Estimated by a model fitted to DFT

P4̄m2 InGaAs₂(100) [zincblende (110)] deposited on P6₃/mmc WSe₂(0001); ML-predicted r2SCAN+rVV10; work per unit area to separate the interface into two free surfaces 0.3 J/m^2
Ca(001) on CaMoO4(112) (scheelite structure); ML-predicted r2SCAN+rVV10 (remark: this method failed a lab check: a work of adhesion's change between two substrates); reversible work per unit area to separate the interface into two free surfaces 1.6 J/m^2
Rh(111) deposited on ZrO₂(100) (polar orthorhombic hafnia type); ML-predicted r2SCAN+rVV10 (remark: this method failed a lab check: a work of adhesion's change between two substrates); reversible work per unit area to separate the interface into two free surfaces 1.6 J/m^2
Li(110) deposited on tungsten carbide-structured MoC(101̄1); ML-predicted r2SCAN+rVV10 (remark: this method has passed no lab check, and failed one on pairs that react); reversible work per unit area to separate the interface into two free surfaces 2.1 J/m^2